Output of a DFT surrogate for real and hypothetical materials (not calculations).

| compound | symmetry | functional | estimated band gap [eV] |
|---|---|---|---|
| Ca2Mg3Mn9Al3AgB4 | Pm, No. 6 | ML-DFT (r2SCAN) | 0.00 |
| N16H14S2 | P21 | ML-r2SCAN+rVV10 | 3.84 |
| Y4Ge8Ir3Pd2O3 | P-4m2, No. 115 | ML-DFT (r2SCAN) | 0.00 |
| NaTe2Br | Cm | ML-r2SCAN+rVV10 | 0.55 |
| Nb7ZnNi9Sn2 | R-3m, No. 166 | ML-DFT (r2SCAN) | 0.00 |
| HgCd3Te4 | Pm, No. 6 | ML-r2SCAN+rVV10 | 0.69 |
| MgLa2GeTe2 | Cm, No. 8 | ML-r2SCAN+rVV10 | 0.46 |
| In4ZnGa2 | R3m, No. 160 | ML-DFT (r2SCAN) | 0.00 |